Output of a DFT surrogate (not first-principles results)

With ML-r2SCAN+rVV10, we obtain for the single-layer WSSe (Se side down)/Tl (10$\bar{1}$0) interface an unrelaxed interfacial cleavage energy of 0.4 J m⁻².
With ML-r2SCAN+rVV10, we obtain for the single-layer SnO/Au (100) interface an unrelaxed interfacial cleavage energy of 1.3 J m⁻².
With ML-r2SCAN+rVV10, we obtain for monolayer α-In2Se3 (tetrahedral In down) on Ir(100) an unrelaxed interfacial cleavage energy of 2.9 J m⁻².
Calculations on monolayer TiS3 on WSi2(110) with ML-r2SCAN+rVV10 yield an unrelaxed interfacial cleavage energy of 1.9 J m⁻².
With ML-r2SCAN+rVV10, we obtain for the single-layer BiOBr/graphite interface an unrelaxed interfacial cleavage energy of 0.3 J m⁻².
With ML-r2SCAN+rVV10, we obtain for the single-layer WSi$_{2}$N$_{4}$/As (0001) interface an unrelaxed interfacial cleavage energy of 0.3 J m⁻².
With ML-r2SCAN+rVV10, we obtain for the single-layer phosphorene/AuIn$_{2}$ (111) interface an unrelaxed interfacial cleavage energy of 0.6 J m⁻².
With ML-r2SCAN+rVV10, we obtain for the single-layer BiOI/ZrTe$_{2}$ interface an unrelaxed interfacial cleavage energy of 0.2 J m⁻².
Calculations on monolayer WSe2 on Ti3C2Cl2 with ML-r2SCAN+rVV10 yield an unrelaxed interfacial cleavage energy of 0.3 J m⁻².
With ML-r2SCAN+rVV10, we obtain for the single-layer phosphorene/NbSe$_{2}$ interface an unrelaxed interfacial cleavage energy of 0.3 J m⁻².
With ML-r2SCAN+rVV10, we obtain for the single-layer HfS$_{2}$/MoSi$_{2}$ (110) interface an unrelaxed interfacial cleavage energy of 0.8 J m⁻².
Calculations on monolayer MoSe2 on NiAl(110) with ML-r2SCAN+rVV10 yield an unrelaxed interfacial cleavage energy of 0.7 J m⁻².
Calculations on the single-layer ZrS$_{2}$/Ga (010) interface with ML-r2SCAN+rVV10 yield an unrelaxed interfacial cleavage energy of 0.9 J m⁻².
With ML-r2SCAN+rVV10, we obtain for the single-layer SnO/Os (0001) interface an unrelaxed interfacial cleavage energy of 2.0 J m⁻².
With ML-r2SCAN+rVV10, we obtain for the single-layer MoTe$_{2}$/Nb (100) interface an unrelaxed interfacial cleavage energy of 1.9 J m⁻².
Calculations on the single-layer WSe$_{2}$/HfSiS interface with ML-r2SCAN+rVV10 yield an unrelaxed interfacial cleavage energy of 0.3 J m⁻².
Calculations on monolayer arsenene on CoSi2(111) with ML-r2SCAN+rVV10 yield an unrelaxed interfacial cleavage energy of 0.8 J m⁻².
With ML-r2SCAN+rVV10, we obtain for monolayer ZrS2 on Co(0001) an unrelaxed interfacial cleavage energy of 1.4 J m⁻².
With ML-r2SCAN+rVV10, we obtain for the single-layer phosphorene/graphite interface an unrelaxed interfacial cleavage energy of 0.3 J m⁻².
With ML-r2SCAN+rVV10, we obtain for monolayer SnSe2 on Zn(0001) an unrelaxed interfacial cleavage energy of 0.7 J m⁻².
Calculations on the single-layer h-BN/VN (100) interface with ML-r2SCAN+rVV10 yield an unrelaxed interfacial cleavage energy of 0.4 J m⁻².
Calculations on the single-layer PdS$_{2}$/ZrC (100) interface with ML-r2SCAN+rVV10 yield an unrelaxed interfacial cleavage energy of 0.8 J m⁻².
Calculations on the single-layer ZrSe$_{3}$/PdBi$_{2}$ interface with ML-r2SCAN+rVV10 yield an unrelaxed interfacial cleavage energy of 0.6 J m⁻².
With ML-r2SCAN+rVV10, we obtain for the single-layer PtTe$_{2}$/Ru (10$\bar{1}$0) interface an unrelaxed interfacial cleavage energy of 2.3 J m⁻².